Properties predicted by machine learning.

Calculations on the (111) surface of Mg17Al12Ga17Pt12 in I-43m with ML-r2SCAN yield a nitrogen adsorption energy calculated with the r²SCAN functional of -0.7 eV.
Calculations on the (112) surface of orthorhombic CeNiSn$_{2}$ in #63 with ML-RPBE yield a RPBE adsorption energy of CO of -1.3 eV.
Calculations on the (20$\bar{2}$1) surface of hexagonal Dy$_{2}$NiAs$_{2}$ in #194 with ML-RPBE yield a RPBE-calculated nitrogen adsorption energy ΔE_N* of -0.6 eV.
Calculations on the (100) surface of Ca3Mn2Ti5N10 in Cm with an ML model of the study of adsorption in HSE06 (starting from r2SCAN's structures) yield an OH adsorption energy (HSE06) of -0.9 eV.